Learned estimates of DFT results (not simulated directly):

NaBSe2 (C2/c), (010) surface, from the bulk band edges / ML-HSE06 / ionization energy: 5.2 eV
AgBi$_{3}$Te$_{5}$ (silver bismuth telluride) (C2/m, #12), (11$\bar{1}$) face, from the bulk band edges / ML-HSE06 / ionization energy: 4.9 eV
Ca$_{2}$OCl$_{2}$ (P2$_{1}$/c, #14), (100) face, from the bulk band edges / ML-HSE06 / ionization energy: 7.0 eV
CdRbGeSi$_{2}$ (P$\bar{1}$, #2), (110) face, from the bulk band edges / ML-r2SCAN+rVV10 / ionization energy: 3.5 eV
GaLiGe$_{2}$N$_{4}$ (I$\bar{4}$, #82), (101) face, from the bulk band edges / ML-HSE06 / ionization energy: 6.4 eV
ZnMn(SO$_{4}$)F·2H$_{2}$O (P2$_{1}$/m, #11), (100) face, from the bulk band edges / ML-r2SCAN+U / ionization energy: 6.1 eV
SrCo(SiO3)2 (P-1), (011) surface, from the bulk band edges / ML-HSE06 / ionization energy: 6.1 eV
MgHfO3 (R-3), (2-1-13) surface, from the bulk band edges / ML-HSE06 / ionization energy: 8.4 eV